Machine-learning estimates, not calculations

Crystal, Space group, Case, Theory, Result
HfO2, Pca21, Al on Hf's site next to Cu on Hf's site, surrogate hybrid DFT (HSE06), binding energy (positive if they attract) (Al_Hf(0) + Cu_Hf(0) → Al_Hf–Cu_Hf(0)) 1.27 eV
diamond cubic silicon, -, Si self-interstitial paired with vanadium in an interstitial position, surrogate hybrid DFT (HSE06), binding energy (positive if they attract) (Si_i(-1) + vanadium_i(0) → Si_i–vanadium_i(-1)) 2.45 eV
HfZrO4 (HZO), Pc, "Cu incorporated on the Zr sublattice paired with N incorporated on the O sublattice, chemically ordered alloy", surrogate hybrid DFT (HSE06), binding energy (positive if they attract) (Cu_Zr(-1) + N_O(+2) → Cu_Zr–N_O(+1)) 2.77 eV
2H-tungsten disulfide, P6_3/mmc, Zn incorporated on the W sublattice paired with a W self-interstitial, ML-estimated hybrid DFT (HSE06), binding energy (positive if they attract) (between neutral defects) 3.92 eV